Values estimated by a neural network (not calculations)

formula	symmetry	case	functional	remark	result
ZrTa4Ga5Ni3	P2/m	-	ML-r2SCAN	-	V/N 15.4 Å3/atom
GaSiS	R-3m	-	ML-r2SCAN+rVV10	-	vibrational free energy at 600 K -99 meV/atom
Ca4GeSi	R-3m	-	ML-r2SCAN	-	estimated direct-gap volume deformation potential a_V 1.28 eV
In₈Ga₃	C2/m	-	ML-r2SCAN	-	smallest principal Drude plasma energy ħω_p 7.72 eV
In2Zr6Si2O(PO4)12	R-3	-	ML-r2SCAN	-	longitudinal wave velocity 6.27 km/s
H₂Ca₂Si₃O₉	Pc	-	ML-r2SCAN	-	energy difference between the first and second conduction bands 1.19 eV
amorphous Al–B–Si–O–N (24.3 at.% Al, 8.9 at.% B, 7.3 at.% Si, 50 at.% O and 9.5 at.% N)	-	-	ML-r2SCAN+rVV10	a learned potential made the glass	mean coordination of the cations 4.07
C₅H₆O₄S₃	C2/c	-	ML-r2SCAN+rVV10 shifted to the HSE06 gap	-	estimated optical absorption onset relative to E_g 0.058 eV
PtAu₄Zn₂Sn	P4/mmm	-	ML-r2SCAN	-	Fermi-surface rms average of v_F 9.8 ×10⁵ m/s
AuMg₂TlSe₄	Cm	300 K	ML-r2SCAN+rVV10	-	median phonon mean free path for heat conduction 4.7 nm
BaHgSnTe₄	Ama2	-	ML-r2SCAN+rVV10	-	V/N 38.0 Å3/atom
ScZrZn₄	F-43m	-	ML-r2SCAN	-	ħω of the lowest plasmon 14.0 eV
Al₄GeSe₇	Pc	interstitial Se, growth conditions giving the lowest defect formation energy	ML-r2SCAN+rVV10 with HSE06 band edges	further charges may be stable	charge-state -1 formation energy (E_F at the VB maximum) 3.65 eV
RuRh₄Ti	C2/m	-	ML-r2SCAN	-	bulk-to-shear modulus ratio 1.99
Sr₄AsS₂Cl	I4/mmm	-	ML-r2SCAN+rVV10	-	estimated lowest direct bandgap 1.52 eV
La₇SbAs₂N₄	Fm-3m	-	ML-r2SCAN+rVV10	-	imaginary dielectric function ε_2 (interband only) at 1.25 eV 6.0
CsIn₂F₆	Fd-3m	300 K	ML-r2SCAN+U	-	phonon frequency below which 50% of the heat is carried 45.4 cm^-1
Sc₃Ca₂Al₂	Cmmm	-	ML-r2SCAN	-	elastic tensor component C13 31 GPa
HfTiSn4	Amm2	-	ML-r2SCAN	-	imaginary dielectric function ε_2 (interband only) at 2 eV 27.4
Ca₃PdSb₃	C2/m	-	ML-r2SCAN+rVV10	-	imaginary dielectric function ε_2 (interband only) at 1 eV 12.5
Zn₂WO₄	Imm2	-	ML-r2SCAN	-	energy separation between the two highest valence bands 1.234 eV
Mg₈Ni₂Ir	C2/m	-	ML-r2SCAN	-	imaginary dielectric function ε_2 (interband only) at 1.5 eV 21.0
Bi₄CuIn	Cmmm	-	ML-r2SCAN	-	imaginary dielectric function ε_2 (interband only) at 1 eV 60
Pd₂YBi₂	P2₁/m	-	ML-r2SCAN+rVV10	-	reflectivity at 550 nm 50.7 %
Al(111) on Ti2N(101) (anti-rutile structure)	-	-	ML-r2SCAN+rVV10	-	metal–substrate distance 1.81 Å
BaAgAu2Ga2	P-3m1	-	ML-r2SCAN	-	−ε′/ε″ (633 nm) 0.25
Mn₁₅SiGe₆O₂	C2/m	-	ML-r2SCAN	-	maximum local magnetic moment 3.73 μ_B
SrAuSnF₇	P-1	-	ML-r2SCAN + spin-orbit coupling	-	conduction-band spin splitting 0.0 meV
K₂Li₄SbAs	C2	-	ML-r2SCAN+rVV10	-	estimated min. direct gap (incl. SOC) 1.29 eV
La₃MnGaS₇	P1	-	ML-r2SCAN	-	isochoric specific heat capacity (298 K) 0.363 kJ/(kg K)
CuAsO4	C2/c	-	ML-r2SCAN+U	-	V/N 14.0 Å3/atom
PbBiVO₅	Cm	300 K	ML-r2SCAN+rVV10	-	thermal-conductivity-weighted median phonon group velocity 1.74 km/s